Surrogate-model predictions

- P63/m Nb3S4(10-10) on I4mm Pb2ZrTiO6(100) [perovskite (110)]: ML-estimated r2SCAN+rVV10 (remark: this method failed a lab check: work of separation) work per unit area to separate the interface into two free surfaces 1.54 J/m²
- Nb3S4(10-10) (P63/m)/vanadium pentoxide (001) (P21/m): ML-estimated r2SCAN+rVV10 (remark: this method failed a lab check: work of separation) work per unit area to separate the interface into two free surfaces 1.65 J/m²